# A fitted model's guesses for known or invented materials (not simulated directly)

* BiCsMgSe3 (#11), neutral missing Se atom (v_Se), in the selenium-rich limit: ML-r²SCAN+rVV10 ΔE_f 2.39 eV
* GaN3W (#31), interstitial N (N_i): ML-HSE06 (remark: further charges may be stable) transition level ε(+/0) measured from the VBM 1.34 eV
* a-La0.7Hf0.3O1.65/GaN interface: ML-r²SCAN with hybrid band edges (remark: a learned potential made the glass; this method failed a lab check) E_c(La0.7Hf0.3O1.65) - E_c(GaN) 1.81 eV
* Cu6GaMnSe10V(110) surface (#216): ML-r2SCAN surface formation energy 0.43 J m⁻²
* BGe19Ir16 (#1): ML-r2SCAN ΔH_f -0.32 eV/atom
* FeCo2 (Cmcm), (001) surface: ML-RPBE OH adsorption energy using the revised PBE functional of Hammer, Hansen and Nørskov -0.32 eV
* Ir3Rh4(103) surface (#139): ML-r2SCAN workfunction 5.03 eV
* niobium(V) chloride (#12): ML-r²SCAN+rVV10 effective mass of electrons 3.7 mₑ
* LaSe(100) deposited on KCl(100): ML-r²SCAN+rVV10 (remark: this method failed a lab check) W_sep 0.35 J m⁻²
* ZrNiRuZn (Pmmm): ML-r2SCAN shear elastic modulus 74 GPa
* I4/mmm Ca2ZnN2(001) on Pca21 ZrO2(110): ML-r²SCAN+rVV10 with HSE06 band edges E_v(Ca2ZnN2) - E_v(ZrO2) 2.67 eV
* Bi2SSe2 (#164), substitutional Hf on the Bi site (Hf_Bi): ML-HSE06 (remark: further charges may be stable) transition level ε(+/0) measured from the VBM 0.96 eV